Estimates, from a fitted model

For each compound: ML-estimated elastic constant C11 [GPa]; ML-estimated volume per atom [Å³]
Zr0.99Ti0.01 | 142, 23
ScAsO4 | 288, 11.3
W2Cl2O7 | 68, 17.4
NbIr12 | 571, 14.4
K3LiCr2O8 | 52, 15.7
TbZn3As3 | 128, 21
CaPt3 | 240, 16.8
Li4Ba8Sn5 | 45.4, 36
KBaF3 | 77, 20
Nb0.26Mo0.74 [Im-3m] | 419, 16.0
B2Te2.99Co0.01 | 41.8, 25
Cu0.76Ag0.24 | 161, 13.1
Tb2Fe9Mn5 | 150, 14.0
Cs2SBr6 | 18.6, 34
Cr0.9Fe0.1 | 343, 12.0
Al(ClO3)3 | 56, 14.0
Cd2Ge | 90, 23
SrLiI3 | 31.9, 35
Mg0.99Mn0.01O2H2 | 159, 8.2
Mg0.98Ti0.02O2H2 | 155, 8.2
Ru0.39Rh0.61 | 486, 13.6